Estimates for ideal, clean interfaces

[estimated r²SCAN+rVV10] film of Ag₂BaGeS₄(001) on CuGaO₂(01-12): W_sep = 0.6 J m-2
[estimated r²SCAN+rVV10] film of AlN(0001)B on ZnO(10-10): W_sep = 2.7 J m-2